glassy Nb$_{66}$N$_{34}$ (at.%, 2.540 g/cc) was studied in ML-r2SCAN+rVV10 (remark: a learned potential made the glass), where its Young's modulus equals 236 GPa.